Task: estimate the ML-r2SCAN+rVV10 result for IrTe2/ML MoTe2.
Answer: unrelaxed work of separation 0.4 J/m²

Q: What does ML-r2SCAN+U give for NiMgNa2O4 (P2/c, #13)?
A: The predicted band gap is 1.5 eV.

Q: What does ML-DFT-r2SCAN give for a (1 0 0)-oriented surface of CuK2SbSe4 (I-4, #82)?
A: The ionization energy is 5.2 eV.

Q: What does ML-DFT-r2SCAN give for the (103) surface of Zr4PdZn3 (P4/mmm)?
A: The work function is 4.0 eV.